These calculated values have been blurred a little, so none is exact

Calculations on Cl on C's site next to Ga on Si's site in 4H-SiC in P63mc with approximate DFT-HSE06 yield a charge-state transition level (−/2−) under the CBM of -0.01 eV.
Calculations on a complex of N substituting for O and Ta substituting for Zr in monoclinic ZrO₂ in P2₁/c with approximate DFT-HSE06 yield a complex binding energy for N_{O}²⁺ + Ta_{Zr}⁺ → (N_{O}–Ta_{Zr})³⁺ (energy cost of separating the pair) of -0.24 eV.